Estimates for ideal, clean interfaces

ML-predicted r²SCAN+rVV10 predicts that a Pm-3n Mo3Ga(100)/R-3c InF3(10-14) stack (remark: this method failed a lab check: work of separation) has an ideal work of separation (W_sep) of 2.1 J/m2. ML-predicted r²SCAN+rVV10 predicts that a Pm-3m Pd3Sn(111)/Pm-3m CoAl(100) stack has an ideal work of separation (W_sep) of 3.9 J/m2. ML-predicted r²SCAN+rVV10 gives Fm-3m TaN(100) on Cmc21 BaZnF4(110) (remark: this method failed a lab check: work of separation) an ideal work of separation (W_sep) of 1.2 J/m2. ML-predicted r²SCAN+rVV10 gives a Pm-3m TmTl(110)/P63/mmc AlTi4N3(0001) stack an ideal work of separation (W_sep) of 3.1 J/m2.